Surrogate-model predictions

Calculations on the nearest-neighbour pair of Cd on the Hf sublattice and a single Zr atom replacing Hf in monoclinic HfO2 (P21/c) with surrogate HSE06 (remark: shallow levels aren't counted) yield a transition level above valence band (-1/-2) of 1.14 eV.
Calculations on a nearest-neighbor pair of interstitial K and interstitial H in α-Al2O3 with ML-predicted HSE06 (remark: shallow levels aren't counted) yield a +2/0 level, VBM-referenced of 4.95 eV.